Surrogate-model predictions

Compound	Space group	Case	Theory	Result
rutile TiO2	P42/mnm	Y on Ti's site next to interstitial Cl	estimated HSE06	pairing energy (positive means attraction) for neutral pair from neutral constituents 2 eV
wurtzite GaN	P63mc	In on Ga's site next to interstitial Na	surrogate HSE06	pairing energy (positive means attraction) for (In_Ga–Naᵢ)⁺ formed from In_Ga⁰ + Naᵢ⁺ 0.07 eV
ZB InP	-	B incorporated on the In sublattice neighboring Nb incorporated on the In sublattice	estimated HSE06	pairing energy (positive means attraction) for (B_In–Nb_In)²⁺ formed from B_In⁰ + Nb_In²⁺ 0.01 eV
wurtzite AlN	P63mc	As on N's site next to interstitial Cl	estimated HSE06	pairing energy (positive means attraction) for (As_N–Clᵢ)⁻ formed from As_N⁰ + Clᵢ⁻ 0.35 eV
monoclinic HfO2	P21/c	Al on Hf's site next to interstitial Ni	ML-estimated HSE06	pairing energy (positive means attraction) for (Al_Hf–Niᵢ)⁺ formed from Al_Hf⁻ + Niᵢ²⁺ 1.48 eV
cubic GaAs	-	Ti incorporated on the Ga sublattice neighboring Cu in an interstitial position	estimated HSE06	pairing energy (positive means attraction) for (Ti_Ga–Cuᵢ)⁺ formed from Ti_Ga⁰ + Cuᵢ⁺ 0.23 eV
tetragonal GeO₂	-	N in an interstitial position neighboring Ni in an interstitial position	estimated HSE06	pairing energy (positive means attraction) for EF = Ev + Eg/2 1.25 eV
zinc-blende SiGe	F-43m	interstitial F next to interstitial Na, an ordered alloy	estimated HSE06	pairing energy (positive means attraction) for neutral pair from neutral constituents 1.66 eV
C	Fd-3m, no. 227	Be substitutional neighboring a Te substitutional	estimated HSE06	pairing energy (positive means attraction) for (Be_C–Te_C)⁻ formed from Be_C²⁻ + Te_C⁺ 3.7 eV
zircon-type HfSiO₄	-	O monovacancy neighboring an O monovacancy	ML-estimated HSE06	pairing energy (positive means attraction) for n-type limit, EF = Ec -1.06 eV
2H-MoS₂	P6₃/mmc, no. 194	As incorporated on the S sublattice neighboring Cr in an interstitial position	estimated HSE06	pairing energy (positive means attraction) for EF = Ev + Eg/2 1.17 eV
ordered Hf₀.₅Zr₀.₅O₂	Pc, no. 7	F incorporated on the O sublattice neighboring Cu in an interstitial position, modeled as an ordered alloy	ML-estimated HSE06	pairing energy (positive means attraction) for (F_O–Cuᵢ)³⁺ formed from F_O⁺ + Cuᵢ²⁺ -0.28 eV